# Predictions of a model fitted to DFT for possibly hypothetical materials (not calculations)

Compound, Symmetry, Case, Method, Remark, Result
In2B2Pb3O12, P-1, (112) surface, ML-DFT-r2SCAN, -, surface energy γ 0.82 J/m^2
β-Al0.75Ga1.25O3/β-Al1.5Ga0.5O3 on β-Al0.5Ga1.5O3(−201), -, -, an ML model of a dielectric-dependent hybrid+SOC, this method failed a lab check, conduction-band edge of β-Al₁.₅Ga₀.₅O₃ above that of β-Al₀.₇₅Ga₁.₂₅O₃ 0.64 eV